Provenance: each value below was estimated by a machine-learned model emulating the named method, and none was calculated or measured. Some random noise has been added.

Evaluating the binding energy for the nearest-neighbour configuration of the H_O substitutional defect and the Bi-on-O substitution in cuprite Cu2O (remark: all defects neutral) with ML-predicted HSE06 gives -0.14 eV.
The ML-predicted HSE06 pairwise binding energy for Si (Fd-3m) with the Se-on-Si substitution sitting right next to an interstitial O atom (remark: all defects neutral) is 0.6 eV.
The ML-predicted r2SCAN+rVV10 value of the separation energy per unit area (after relaxation, impurity kept on the side that minimizes the energy) for the Sn(100)/orthorhombic perovskite-type LaGaO3(120) interface with 4.1e14 C atoms per square centimetre (remark: this method failed a lab check: a work of adhesion's change between two substrates) is 0.5 J/m2.
Applied to Ge with Li at a site normally held by Ge sitting right next to S substituting for Ge, ML-predicted HSE06 gives the neutral binding energy (referenced to the two isolated neutral defects, positive if pairing is favoured) as 2.5 eV.
ML-predicted r2SCAN puts the interface segregation energy for the In_Si substitutional defect at the interface between Ta3Sn and Si(110) (remark: an idealized interface) at -1.8 eV.
We consider a defect pair in germanium with Li at a site normally held by Ge next to one Al atom in place of a host Ge atom, for which the ML-predicted HSE06 binding energy (cost of moving the two defects far apart, all species neutral) is about 0.7 eV.
